ML-DFT (r2SCAN) predicts that titanium dichloride (Fm-3m, #225) has a plasma frequency of 1.42 eV.